A fitted model's guesses (not first-principles results).

| Formula | Space group | System | Functional | Remark | Result |
|---|---|---|---|---|---|
| two-layer CoTe | - | - | ML-r2SCAN+rVV10 | this method failed a lab check | interfacial work of separation 0.368 J/m² |
| ordered Rb0.5K0.5SnAs(11-20) surface | P3m1, no. 156 | from the bulk band edges | ML-HSE06 | - | VBM depth below vacuum 3.27 eV |
| HfTe2/monolayer h-BN | - | - | ML-r2SCAN+rVV10 | - | unrelaxed W_sep 0.25 J/m² |
| amorphous Si0.56Al0.34Ca0.1O0.812N0.612 | - | - | ML-r2SCAN with HSE06's shift | a learned potential made the glass; this method failed a lab check | estimated Tauc bandgap Eg 5.19 eV |
| BaZn9Ge4(001) surface | I4/mcm, no. 140 | - | ML-RPBE | - | Cl adsorption energy (RPBE) -1.49 eV |
| BiAl31N32 | P-43m, no. 215 | Va_Al migration, ion charge: 2, path: the easiest | ML-HSE06 on a learned potential's paths | - | migration energy barrier 2.54 eV |
| RaPb2O3 | Pnma | (010) surface | ML-r2SCAN+rVV10 | - | surface energy γ 0.34 J/m² |
| GaAs1−xSbx (x = 0.9375)/In0.3125Al0.125Ga0.5625Sb heterostructure on a (001) GaAs substrate | - | - | ML-HSE06+SOC | this method failed a lab check | CBO (In0.3125Al0.125Ga0.5625Sb − GaAs0.0625Sb0.9375) -0.16 eV |
| Ti2AlC contact on diamond(110) | - | - | ML-r2SCAN | - | interfacial energy 1.44 J/m² |
| Cu2BaNp3O12 | P1 | - | ML-r2SCAN | - | hole effective mass 20.8 m₀ |
| GeSb2Te4(0001) [R-3m]/Cu3VS4(110) [P-43m] heterojunction | - | - | ML-r2SCAN+rVV10 with HSE06 band edges | - | VBO (GeSb2Te4 − Cu3VS4) 0.26 eV |
| GaAs (gallium arsenide) | F-43m, no. 216 | Ge at the As position | ML-r2SCAN with HSE06 band edges | further charges may be stable | (−1/0) level relative to the valence band maximum 0.05 eV |
| HfLi2Sb2 | I4/mmm | - | ML-r2SCAN | - | ħω_p 2.73 eV |
| Zr2Ti4VNi5 | Amm2, no. 38 | - | ML-r2SCAN | - | bulk modulus B0 153 GPa |
| amorphous (Y2O3)0.274(ZrO2)0.433(SiO2)0.293 | - | - | ML-r2SCAN | a learned potential made the glass | εs 16.5 |
| Zr8Nb8CdHg7N16 | R3 | - | ML-r2SCAN | - | estimated electronic band gap 0.00 eV |
| Ba3AlInSi4Te3 | P3m1 | - | ML-r2SCAN | - | hole effective mass 0.60 m₀ |
| KNaLaTaO5 | Cc, no. 9 | - | ML-r2SCAN | - | static dielectric constant κ 14.6 |
| CaSnO3/KxAg1−xTaO3 (x = 0.5) heterostructure on a (001) SrTiO3 substrate | - | - | an ML model of a dielectric-dependent hybrid+SOC | this method failed a lab check | VBO (CaSnO3 − K0.5Ag0.5TaO3) -1.02 eV |
| Tl3Mg2PaS6 | C2/m, no. 12 | Pb at the Tl position | ML-r2SCAN+rVV10 with HSE06 band edges | further charges may be stable | (−1/0) level relative to the valence band maximum 1.93 eV |
| amorphous Ge12Sb43Te45 (at.%) | - | - | ML-r2SCAN+rVV10 | a learned potential made the glass | formation energy per atom 0.06 eV/atom |
| Ba2HfSiO6 | Fm-3m, no. 225 | - | ML-DD-r2SCANH with spin-orbit coupling | - | estimated electronic band gap 6.56 eV |
| Ca3GeH2 | Cmcm, no. 63 | Na at the Ca position | an ML model of the study of a defect (r2SCAN, against HSE06's band edges, with one trapped carrier's self-interaction removed) | further charges may be stable | mid-gap defect formation energy in the most favourable chemical-potential limit 0.48 eV |
| YTiW2B8 | Pmc21 | - | ML-r2SCAN | - | ħω_p 3.42 eV |
| Ba5Sb2O2 | Ima2, no. 46 | vacant O site | ML-r2SCAN+rVV10 with HSE06 band edges | further charges may be stable | (−1/0) level relative to the valence band maximum 1.64 eV |
| BaZrxTi1−xO3 (x = 0.75)/SrHfxTi1−xO3 (x = 0.25) heterostructure on a (001) NdScO3 substrate | - | - | an ML model of a dielectric-dependent hybrid+SOC | this method failed a lab check | VBO (BaZr0.75Ti0.25O3 − SrHf0.25Ti0.75O3) -0.29 eV |
| Tc3Al/ZrO2 | - | - | ML-r2SCAN | a learned potential made the glass | rigid work of separation 2.51 J/m² |
| Mn3Mo5Pt4(001) surface | P4/mmm, no. 123 | - | ML-r2SCAN | - | surface energy γ 1.99 J/m² |
| YGe(001) [Cmcm]/BaSe3(100) [P-421m] stack | - | - | ML-r2SCAN+rVV10 with HSE06 band edges | this method failed a lab check | Schottky barrier Φn 0.74 eV |
| Hg-doped Ni at 500 K | - | - | ML-r2SCAN | - | GB segregation free energy -0.81 eV |
| CsLaZnO3 | Cmcm, no. 63 | - | ML-r2SCAN | - | hole effective mass 3.4 m₀ |
| C15H17AgN2O2S | P-1 | - | ML-HSE06 | - | estimated electronic band gap 3.72 eV |